Estimates for ideal, clean interfaces

Formula  Functional  Ideal work of separation [J/m²]
La₂O₃ (110) [Ia3̄] on top of KZnF₃ (110) [Pm3̄m]  estimated r²SCAN+rVV10  1.02